# Estimates from a network trained on simulations for known or invented materials (not simulated directly)

With ML-r2SCAN+rVV10 with HSE06 band edges, we obtain for P63/mcm Sc5Si3(10-10) on Fd-3m ZnAl2S4(110) (remark: this method failed a lab check) a Φ_Bn of 0.67 eV. Calculations on the (001) surface of C22H32N2O5 (space group P1) with ML-DFT-r2SCAN yield an ionization potential of 4.92 eV. With ML-DFT-r2SCAN, we obtain for a dilute Al solute in Au (space group Im-3m) a solution enthalpy referenced to the pure solute element of -0.86 eV. With ML-HSE06, on the structure from r2SCAN, we obtain for TiCr2H2N2Cl4O8 (space group P-1) an ε_∞ (HSE06) of 3.22. With ML-DFT-r2SCAN, we obtain for hexagonal thulium phosphide (space group P-6m2, No. 187) a bulk modulus K of 92 GPa. Calculations on ScGa on GaN(000-1) with ML-r2SCAN with HSE06 band edges (remark: this method failed a lab check) yield a Φ_Bn of 0.66 eV. With ML-r2SCAN+rVV10, we obtain for Mo-ended SrMoO3(001) (cubic perovskite structure) covered by Na(110) (remark: this method failed a lab check) an ideal work of separation of 1.26 J m-2. Calculations on a single germanium impurity atom in hexagonal lanthanum (space group P63/mmc, No. 194) with ML-DFT-r2SCAN yield a solution enthalpy referenced to the pure solute element of -1.39 eV. Calculations on the 1L-SnSe2/PtTe2 interface with ML-r2SCAN+rVV10 with HSE06 band edges (remark: this method failed a lab check) yield a Φ_Bn of 0.15 eV. With ML-r2SCAN+rVV10 with HSE06 band edges, we obtain for Ce(001) on Ti-ended PbTiO3(100) (tetragonal perovskite structure) a Φ_Bn of 0.21 eV. Calculations on cubic La5Y5Cu2H10O8 (space group I-43m, No. 217) with ML-r2SCAN+rVV10 yield a G of 51 GPa. With ML-DFT-r2SCAN, we obtain for the tetragonal La2U3Si3Ag8Pt6 (103) surface (space group I4/mmm, No. 139) an E_vac − E_F of 3.69 eV. Calculations on the β-AlxIn1−xGaO3 (x = 0.5)/β-(AlxGa1−x)2O3 (x = 0.125) heterojunction (substrate: β-Al1.5In0.5O3(−201)) with an ML model of a dielectric-dependent hybrid with spin–orbit coupling (remark: this method failed a lab check) yield a ΔE_v (β-Al0.5In0.5GaO3 relative to β-Al0.25Ga1.75O3) of 0.41 eV. Calculations on the (010) surface of GdAgTi2O6 (space group Pmn21) with ML-DFT-r2SCAN yield an ionization potential of 6.24 eV. Calculations on rhombohedral Li3Y3HfSe8 (space group R-3m, No. 166) with ML-DFT-HSE06 yield an estimated band gap E_g of 2.06 eV. With ML-DFT-r2SCAN, we obtain for monoclinic Al6Cd2SiSnP10 (space group P21, No. 4) a G of 44.2 GPa. Calculations on a MoC(11-20) [P-6m2]/ZrCoBi(110) [F-43m] stack with ML-r2SCAN+rVV10 (remark: this method failed a lab check) yield an ideal work of separation of 3.48 J m-2. Calculations on the hexagonal Cs2K3AuAs2 (0001) surface (space group P63/mmc, No. 194) with ML-DFT-r2SCAN yield a DFT-r2SCAN adsorption energy of atomic hydrogen of 0.27 eV. With ML-r2SCAN+rVV10, we obtain for an AgLaOS(001) [P4/nmm]/HoMg(100) [Pm-3m] stack (remark: this method failed a lab check) an ideal work of separation of 3.08 J m-2. With ML-r2SCAN+rVV10 with HSE06 band edges, we obtain for Mg2Si(111) [Fm-3m] on a BaGeO3(001) [P212121] substrate a ΔE_v (Mg2Si relative to BaGeO3) of 4.93 eV. With ML-DFT-r2SCAN, we obtain for monoclinic Sr3ScNi16Ge4 (space group C2/m, No. 12) an electrical resistivity at 300 K of 39.2 uOhm cm. Calculations on orthorhombic Ba3Al2Si3 (space group Cmcm, No. 63) with ML-DFT-PBEsol yield an electrical resistivity at 300 K of 129 uOhm cm. Calculations on LaPt2SnP (space group P4/nmm) with ML-DFT-r2SCAN yield an estimated band gap E_g of 0.00 eV. With an ML model of a dielectric-dependent hybrid with spin–orbit coupling, we obtain for the PbTiO3/SrZrO3 heterojunction (substrate: BaSnO3(001)) (remark: this method failed a lab check) a ΔE_c (SrZrO3 relative to PbTiO3) of 2.11 eV. Calculations on monoclinic Hg2Ge2AsP3 (space group C2, No. 5) with ML-DFT-r2SCAN yield a direction-averaged phonon thermal conductivity of the isotopically pure crystal at 300 K from the Boltzmann transport equation with r2SCAN of 1.95 W/mK. With ML-DFT-r2SCAN, we obtain for the (001) surface of HfO2 (space group Pnma) an ionization potential of 7.54 eV. With ML-r2SCAN, quasi-harmonic to first order, we obtain for cubic Cs2HgZnF6 (space group Fm-3m, No. 225) a direction-averaged linear expansion coefficient α_L(300 K) computed with the r2SCAN functional of 17.0 ppm/°C. With ML-r2SCAN+rVV10 with HSE06 band edges, we obtain for a H_i center in trigonal La2TeS2 (space group P-3m1, No. 164) (optimal growth conditions for forming the defect) (remark: further charges may be stable) a formation energy (E_F = E_g/2) of 1.55 eV. Calculations on a B_i center in rhombohedral aluminum orthoborate (space group R-3c, No. 167) with ML-r2SCAN with HSE06 band edges (remark: further charges may be stable) yield a transition level ε(0/1−) measured from the VBM of 5.61 eV. Calculations on orthorhombic CsPOS2 (space group Pnna, No. 52) with ML-DFT-HSE06 yield an ion-clamped dielectric constant of 3.06. With ML-DFT-r2SCAN, we obtain for a dilute Cu solute in Mo (space group Im-3m) a solution enthalpy referenced to the pure solute element of 1.12 eV. Calculations on the ZnSe1−xTex (x = 0.9375)/ZnTe heterojunction (substrate: ZnTe(001)) with ML-HSE06 with spin–orbit coupling (remark: this method failed a lab check) yield a ΔE_v (ZnSe0.0625Te0.9375 relative to ZnTe) of -0.01 eV.